Estimated by a model fitted to DFT

crystal	functional	remark	W_sep [J/m2]
film of cubic LiBr (110) on trigonal Si3N4 (10-10)	estimated r²SCAN+rVV10	-	1.3
P63mc MoN(10-11) on Fm-3m Ag(111)	estimated r²SCAN+rVV10	-	2.1
film of cubic ZrN (100) on trigonal SnSe2 (0001)	estimated r²SCAN+rVV10	this method failed a lab check: work of separation	1.6
film of rhombohedral LiPb (11-20) on face-centered cubic Ag (111)	estimated r²SCAN+rVV10	-	1.3